Predictions of a model fitted to DFT for possibly hypothetical materials (not calculations):

Q: What does ML-DFT (r2SCAN) give for YPd3 on AlN(0001)?
A: The specific interface energy γ$_i$ is 1.69 J/m2.

Task: estimate the ML-DFT (r2SCAN) result for an YSb contact on Si(111), with Sb segregation.
Answer: specific interface energy γ$_i$ 0.67 J/m2

Task: estimate the ML-DFT (r2SCAN) result for a Pt$_7$Cu contact on CdZnTe$_2$(001).
Answer: specific interface energy γ$_i$ 0.52 J/m2

Task: estimate the ML-DFT (r2SCAN) result for a Ti$_2$Ga$_3$ contact on CdZnTe$_2$(110).
Answer: specific interface energy γ$_i$ 0.94 J/m2

Q: What does ML-DFT (r2SCAN) give for a HfSi contact on AlAs(110)?
A: The specific interface energy γ$_i$ is 1.16 J/m2.

Q: What does ML-DFT (r2SCAN) give for a Ti$_5$Si$_3$ contact on BP(110)?
A: The specific interface energy γ$_i$ is 1.17 J/m2.

Q: What does ML-DFT (r2SCAN) give for a LaPt$_5$ contact on InGaAs$_2$(110)?
A: The specific interface energy γ$_i$ is 0.35 J/m2.

Q: What does ML-DFT (r2SCAN) give for ScZn on Ga2AsP(001)?
A: The specific interface energy γ$_i$ is -0.79 J/m2.

Task: estimate the ML-DFT (r2SCAN) result for an IrGe contact on ZnTe(001).
Answer: specific interface energy γ$_i$ 1.11 J/m2

Task: estimate the ML-DFT (r2SCAN) result for a PtGe$_2$ contact on InGaP$_2$(110).
Answer: specific interface energy γ$_i$ 0.65 J/m2

Q: What does ML-DFT (r2SCAN) give for a LaPt$_2$ contact on AlP(001)?
A: The specific interface energy γ$_i$ is 0.36 J/m2.

Q: What does ML-DFT (r2SCAN) give for a TiGe$_2$ contact on GaN(10$\bar{1}$0)?
A: The specific interface energy γ$_i$ is 0.96 J/m2.